These calculated values have been blurred a little, so none is exact

At the approximate HSE06 level, Bi on Ge's site next to Ga on Ge's site in diamond-cubic Ge (Fd-3m) shows a pairing energy (positive means attraction) for Bi_Ge (q = +1) + Ga_Ge (q = -1) -> (Bi_Ge-Ga_Ge) (q = 0) of 0.17 eV.